According to ML-r2SCAN meta-GGA, V3Ir2Pt2 [Cmmm] has a current spin polarization of 0 %.
According to ML-r2SCAN with HSE06 band edges, an interstitial H atom (H(i)) in monoclinic As3Be2Ge2P [C2] (at the chemical potential limit most favorable to the defect) (remark: further charges may be stable) has a defect formation energy ΔH_D,q (q = -1, E_F = E_V) of 3.17 eV.
At the ML-r2SCAN+U level, cubic CaCu3In4S12 [Im-3] shows a Debye-averaged speed of sound of 2.81 km/s.
At the ML-r2SCAN + SOC level, triclinic P2RhSi3 [P1] shows a k-linear spin-splitting coefficient of the valence band of 0.1620 eV Å.
At the ML-r2SCAN+rVV10 shifted to the HSE06 gap level, monoclinic Al2BaBr8 [P2/c] shows a predicted offset of the absorption onset above the band gap of 0.198 eV.
At the ML-r2SCAN+U level, tetragonal InMnO6V [P42nm] shows a magnetic ordering temperature in the mean-field approximation of 30 K.
At the ML-r2SCAN+rVV10 level, the Pd(001)/Ca-ended CaZrO3(010) (orthorhombic perovskite type) interface (remark: this method failed a lab check) shows an adhesion energy W_ad (capped at twice the metal's surface energy) of 1.34 J/m².
According to ML-r2SCAN+U and HSE06, Sr2Co(OK)6 [P21/c] has a sub-bandgap reflectance of 0.069.